Neural-network predictions (not first-principles results):

NiNa₂Si₅O₁₂ in P2/c, monoclinic, Ni-on-Na antisite defect, growth conditions most conducive to defect formation / ML-r²SCAN with HSE06 band edges (remark: further charges may be stable) / formation energy with Fermi level in mid gap: 1.32 eV
La11Bi3TeN4 in Imm2 / ML-r²SCAN / predicted band gap: 0.00 eV
Bi in R-3m, rhombohedral, dilute Ba impurity / ML-r²SCAN+rVV10 / heat of solution from its element: -1.31 eV
PrCo2Ga in Pmma / ML-r²SCAN / plasma frequency: 2.84 eV
Bi₄GaTiLaO₁₁ in Pm, monoclinic / ML-r²SCAN (remark: without LO-TO splitting) / top optical phonon: 748 cm-1
TaRhSr₄O₈ in Cmmm, orthorhombic, substitutional Li on the Sr site / ML-DD-RSH-CAM (remark: further charges may be stable) / transition level above valence band (0/-1): 1.25 eV
Sn₄Hg in R-3m, rhombohedral / ML-GGA-PBEsol / phonon-limited resistivity at 300 K: 12.8 μΩ cm
a-Ta₀.₉Sr₀.₁O₁.₇₁N₀.₄₃ gate dielectric on 1L WS₂ / ML-r²SCAN with hybrid band edges (remark: a learned potential made the glass; this method failed a lab check) / electron barrier: 0.69 eV